| crystal | functional | remark | formation energy E_f [eV per atom] |
|---|---|---|---|
| melt-quenched amorphous P₂O₅-SiO₂-ZnO-Al₂O₃ (27.8 mol% ZnO, 20.5 mol% P₂O₅ and 11.9 mol% Al₂O₃, balance SiO₂) | ML-r²SCAN+rVV10 | a learned potential made the glass | -2.62 |